Machine-learning estimates, not calculations

surrogate HSE06 run on sapphire (Al2O3), Mn_Al-Si_Al pair (remark: shallow levels aren't counted) finished: transition level for +1/0 relative to the VBM = 3 eV
ML-estimated r2SCAN run on BeO (space group P63mc), migration of interstitial Sb, wurtzite, charge -1 finished: migration enthalpy = 1.45 eV
estimated r2SCAN run on Sc2O3, Te_O–V_O complex, q = 0, bixbyite finished: kinetic barrier to long-range diffusion = 3.03 eV
surrogate HSE06 run on C (space group Fd-3m), Al interstitial in the 0 charge state, diamond-cubic finished: energy barrier for diffusion (excluding formation) = 1.59 eV
ML-predicted HSE06 run on monoclinic HfO2, nearest-neighbour pair of a single Li atom replacing Hf and an interstitial C atom finished: binding energy associated with Li_Hf(-1) + C_i(+4) → Li_Hf–C_i(+3) = 3.13 eV
ML-predicted HSE06 run on wurtzite ZnO, nearest-neighbour configuration of Lu at a site normally held by Zn and Ga substituting for Zn finished: binding energy (Fermi level at mid-gap) = -0.44 eV
estimated HSE06 run on bixbyite Y2O3, nearest-neighbor pair of a cobalt interstitial and sodium replacing an yttrium atom (remark: shallow levels aren't counted) finished: +2/+1 ionization level above the VBM = 0.24 eV
surrogate HSE06 run on α-quartz SiO2, one F atom in place of a host O atom and one S atom in place of a host O atom side by side finished: binding energy with the Fermi level at the valence band's top = -0.52 eV
ML-predicted HSE06 run on zinc-blende ZnS (space group F-43m), 1NN complex of the W_Zn substitutional defect with substitutional Cd on the Zn site (remark: shallow levels aren't counted) finished: +2/+1 charge-state transition energy above the VBM = 1.57 eV
ML-predicted HSE06 run on h-BN, vacancy on the B sublattice paired with one In atom in place of a host B atom at nearest-neighbour distance finished: binding energy for all-neutral constituents = 3.28 eV
estimated HSE06 run on quartz-type GeO2, tellurium in place of one oxygen atom paired with titanium in place of one germanium atom finished: binding energy for all-neutral constituents = 0.21 eV
surrogate r2SCAN run on TiO2, Fe on interstitial sites, q = 0, rutile finished: migration energy = 0.63 eV
ML-estimated HSE06 run on Hf0.5Zr0.5O2 in hafnia's polar orthorhombic form, with Hf and Zr in alternate (001) planes, single O vacancy and W substituting for Zr on neighbouring sites finished: Fermi-level-dependent binding energy at mid-gap = -0.09 eV
surrogate HSE06 run on monoclinic ZrO2, interstitial Ni atom in the first coordination shell of the C_i defect finished: binding energy (attraction positive) for C_i(0) + Ni_i(+1) → C_i–Ni_i(+1) = 0.76 eV
estimated HSE06 run on 4H-SiC, Zn_Si-V_C pair (remark: shallow levels aren't counted) finished: ε(-1/-2) − E_V = 2.88 eV
ML-estimated HSE06 run on silicon, nearest-neighbour pair of the Se-on-Si substitution and Na at an interstitial site (remark: shallow levels aren't counted) finished: +2/+1 ionization level above the VBM = 0.21 eV
ML-estimated r2SCAN run on SiGe (space group F-43m), migration of interstitial Ni, ordered zinc-blende, charge +1 finished: hopping barrier for long-range diffusion = 0.28 eV
surrogate HSE06 run on InGaZnO4 (space group P2/m), 1NN complex of a single Be interstitial with Ca substituting for Zn, an ordered alloy finished: binding energy of the +2 complex = 0.13 eV
ML-estimated HSE06 run on α-SnO, substitutional Zn on the Sn sublattice beside substitutional Te on the O sublattice finished: binding energy associated with Te_O(0) + Zn_Sn(0) + h⁺ → Te_O–Zn_Sn(+1) = 0.65 eV
ML-estimated r2SCAN run on NiSi (space group Pnma), Ga migration by the vacancy mechanism, orthorhombic, on Ni's site, paired with a vacancy of Ni finished: long-range migration barrier = 2.45 eV
ML-HSE06 run on zinc-blende GaP, 1NN complex of an interstitial Na atom with Zr at a site normally held by Ga finished: neutral binding energy = 0.75 eV
ML-estimated HSE06 run on rutile SnO2, B at a site normally held by Sn and the Mg-on-Sn substitution side by side (remark: shallow levels aren't counted) finished: -1/-2 charge-state transition energy above the VBM = 1.65 eV
ML-estimated HSE06 run on wurtzite GaN (space group P63mc), nearest-neighbor pair of interstitial carbon and barium in place of one gallium atom finished: energy gain upon Ba_Ga(-1) + C_i(+1) → Ba_Ga–C_i(0) = 1.13 eV
ML-predicted HSE06 run on zinc-blende InP, single Ta atom replacing In and H at an interstitial site on neighbouring sites (remark: shallow levels aren't counted) finished: +3/+1 charge-state transition energy above the VBM = 0.41 eV